Estimated by a model fitted to DFT

ML-HSE06 predicts that one Mn atom in an interstitial position in the first coordination shell of one F atom in place of a host O atom in o-HfO2 [Pca21] has a neutral-state association energy of 1.5 eV.